Values estimated by a neural network for real and hypothetical materials (not first-principles results).

With ML-r2SCAN+rVV10 with HSE06 band edges, we obtain for a Pt2Ge3(100) contact on rhombohedral InSe(0001), coincidence cell 2 (remark: this method failed a lab check) an electron barrier of -0.06 eV.